Neural-network predictions for known or invented materials:

crystal & symmetry & method & zero point energy [meV/atom] \\
\hline
FeCdNbSbO2F2 & P4/nmm & ML-r²SCAN & 44.9 \\
ScVCo2O5 & Pna21 & ML-r²SCAN & 64.7 \\
BeP2O6 & P-31m & ML-r2SCAN+U & 112 \\
PdMn5Ca4O6F10 & P2/c & ML-r2SCAN+U & 51.5 \\